Learned estimates of DFT results for possibly hypothetical materials (not simulated directly).

| Compound | Symmetry | Method | Cohesion energy calculated with SO coupling [eV atom⁻¹] |
|---|---|---|---|
| Ge2 Pt7 Ti1 | Pmc21, orthorhombic | ML-DFT-r2SCAN | 5.38 |
| Au1 Ca2 Ge1 Sb2 | Fmmm, orthorhombic | ML-DFT-r2SCAN | 3.43 |
| C8H20Cl4O2Pb | P21/c, monoclinic | ML-r2SCAN+rVV10 | 3.88 |
| Ca2 Ge3 Pd1 | P6/mmm, hexagonal | ML-DFT-r2SCAN | 3.99 |
| Zr3Zn2Al2 | C2/m | ML-DFT-r2SCAN | 4.25 |
| Ca1 F6 Sn1 Zn1 | P312, trigonal | ML-DFT-r2SCAN | 4.27 |
| Ag2 Ga3 Pt1 | Cmmm, orthorhombic | ML-DFT-r2SCAN | 3.38 |
| Cr5 Mo3 Ta1 V5 | C2/m, monoclinic | ML-DFT-r2SCAN | 4.61 |
| Pt2 Sr1 Zn3 | P6/mmm, hexagonal | ML-DFT-r2SCAN | 3.38 |
| C1 Mn4 Pt12 Rh1 | Pmmn, orthorhombic | ML-DFT-r2SCAN | 5.23 |
| Co3 Rh1 Zr4 | P2/m, monoclinic | ML-DFT-r2SCAN | 5.61 |
| Cu1 Ga4 La2 Pd3 | P-4m2, tetragonal | ML-DFT-r2SCAN | 4.28 |